Surrogate-model predictions

| Compound | Method | Remark | Ideal work of separation [J/m2] |
|---|---|---|---|
| R-3 Pd<sub>20</sub>Te<sub>7</sub>(01-12)/I4/mcm Ta<sub>2</sub>Ni(101) | estimated r2SCAN+rVV10 | - | 4.12 |
| Im-3m K(110) on Cmcm NbB(111) | estimated r2SCAN+rVV10 | - | 1.02 |
| Pnma Pd<sub>3</sub>B(001)/I4/mmm NbGa<sub>3</sub>(001) | estimated r2SCAN+rVV10 | - | 3.03 |
| F-43m ZnSe(110)/Pm-3m SrZrO<sub>3</sub>(110) | estimated r2SCAN+rVV10 | - | 1.2 |
| R-3m HgIn(10-14) on Cmcm ZrSi2(001) | estimated r2SCAN+rVV10 | - | 1.41 |
| Pm-3m Sr<sub>3</sub>BiN(100)/I4/mmm Ca<sub>4</sub>As<sub>2</sub>O(001) | estimated r2SCAN+rVV10 | - | 0.93 |
| Ce(001)–ZrO2-terminated BaZrO<sub>3</sub>(001) interface | estimated r2SCAN+rVV10 | this method failed a lab check: a work of adhesion's change between two substrates | 1.59 |
| P6/mmm NbAu2(11-20) on I-42d MgGeP2(001) | estimated r2SCAN+rVV10 | this method failed a lab check: work of separation | 2.61 |
| P6<sub>3</sub>/mmc Tc(10-11)/I4/mcm Ir<sub>3</sub>Si(001) | estimated r2SCAN+rVV10 | - | 5.97 |
| Fm-3m Ni(100) on Im-3m Li(100) | estimated r2SCAN+rVV10 | - | 2.62 |
| Pa-3 PdAs<sub>2</sub>(111)/Im-3m Ta(110) | estimated r2SCAN+rVV10 | - | 3.71 |
| Pnma ThS2(100) on I4/mmm La2O2Te(103) | estimated r2SCAN+rVV10 | - | 0.91 |
| Ce(001) on TiSi2(010) (C54 structure) | estimated r2SCAN+rVV10 | this method has passed no lab check, and failed one on pairs that react | 2.82 |
| Pm-3m MgPd(110)/P6<sub>3</sub>/mmc Hf<sub>2</sub>S(0001) | estimated r2SCAN+rVV10 | - | 3.15 |
| P-6m2 WN(10-10) on Im-3m Nb(110) | estimated r2SCAN+rVV10 | - | 4.13 |
| Im-3m W(110) on P-4m2 CdZnTe2(100) [zincblende (110)] | estimated r2SCAN+rVV10 | this method failed a lab check: work of separation | 1.88 |
| P4/mmm MnIr(101)/Pm-3m TmTl(111) | estimated r2SCAN+rVV10 | - | 2.94 |
| Fm-3m Au(111) on Fm-3m Rb2SnCl6(110) | estimated r2SCAN+rVV10 | this method failed a lab check: work of separation | 0.32 |
| P6/mmm TiB<sub>2</sub>(0001)/R-3c InF<sub>3</sub>(0001) | estimated r2SCAN+rVV10 | this method failed a lab check: work of separation | 5.13 |
| Pd(111) on Ta-ended Ta2N(10−11) (ε-Fe2N structure) | estimated r2SCAN+rVV10 | this method has passed no lab check, and failed one on pairs that react | 5.17 |
| I4/mmm TiAl<sub>3</sub>(101)/P6/mmm CoSn(20-21) | estimated r2SCAN+rVV10 | - | 2.96 |
| P6<sub>3</sub>/mcm Hf<sub>5</sub>Ge<sub>3</sub>(10-11)/Cmce Ga(001) | estimated r2SCAN+rVV10 | - | 2.6 |
| P63/mmc Ru(10-11) on Fm-3m HfB12(111) | estimated r2SCAN+rVV10 | - | 5.96 |
| Fm-3m ZrB<sub>12</sub>(100)/I4/mmm TiGa<sub>3</sub>(112) | estimated r2SCAN+rVV10 | - | 3.27 |